Estimated by a model fitted to DFT

estimated r2SCAN+rVV10 gives Na3AgO2(001)/Si(100) an interface separation energy of 1.59 J/m2.
estimated r2SCAN+rVV10 gives WSi2(101)/cubic GeTe(110) (remark: this method failed a lab check: work of separation) an interface separation energy of 1.42 J/m2.
estimated r2SCAN+rVV10 predicts that Ag2ZnSnS4(001)/SiO2(001) [P4_32_12] has an interface separation energy of 1.12 J/m2.
estimated r2SCAN+rVV10 predicts that MgPd(100)/hexagonal YSi2(10-10) has an interface separation energy of 3.35 J/m2.
estimated r2SCAN+rVV10 predicts that K3As(10-10)/ScAl3N4(010) [wurtzite (11-20)] has an interface separation energy of 0.77 J/m2.
estimated r2SCAN+rVV10 gives body-centered cubic W(111)/BaSi2O5(100) (remark: this method failed a lab check: work of separation) an interface separation energy of 0.88 J/m2.
estimated r2SCAN+rVV10 gives MnIr(101)/Ta2O5(110) (remark: this method failed a lab check: work of separation) an interface separation energy of 1.52 J/m2.
estimated r2SCAN+rVV10 predicts that YB6(110)/PdGe(111) has an interface separation energy of 2.41 J/m2.